# Estimates from a network trained on simulations for materials that may not exist

ML-r2SCAN with HSE06 band edges gives Te_{Sr} in monoclinic SrW₂TeO₉ (space group P2₁) (remark: further charges may be stable) an E(+/0) - E_VBM of 3.2 eV.